# Learned estimates of DFT results for materials that may not exist

When LiCaSrMg2CrN4 (P21/m) is calculated with ML-r2SCAN, the electronic contribution to the dielectric constant from r2SCAN is 6.4.
When orthorhombic ordered BeTe₀.₅Se₀.₅ (Pna2₁, #33) (calculated at 300 K) is calculated with ML-r2SCAN, the κ_lat without phonon-isotope scattering is 46 W m-1 K-1.